Compound; Space group; Method; Result
Sr2Cu2Rh15; R-3m; ML-DFT (r2SCAN); bulk over shear modulus 2.44
Ti6Sn10Pt3W6C11; P63/mmc; ML-DFT (r2SCAN); rms Fermi velocity 3.91 ×10⁵ m/s
Mn2Co2ScPtGa2; P-4m2; ML-DFT (r2SCAN); reflectance (550 nm) 49.5 %
PtAl26C27; P1; ML-r²SCAN+rVV10; density 3.46 g/cm³
Rb2V2AsS7; P4/nnc; ML-DFT (r2SCAN); r2SCAN gap without the coupling 1.03 eV
Sr2Pt2Ga; C2/c; ML-DFT (r2SCAN); interband ε2 (1.5 eV) 23.1
TiInSn; F-43m; ML-DFT (r2SCAN); elastic constant (C12) 54 GPa
LiSbGe3; P4/mbm; ML-r²SCAN+rVV10; volume 23.1 Å³/atom